1. BaSr3Ag (Pm-3m): ML-r2SCAN meta-GGA plasma frequency 2.44 eV